Machine-learning estimates, not calculations

## P63/mmc Ti2GaC(0001) on Pm-3m TbZn(110)
ML-r2SCAN+rVV10 results
work of separation: 3.28 J/m²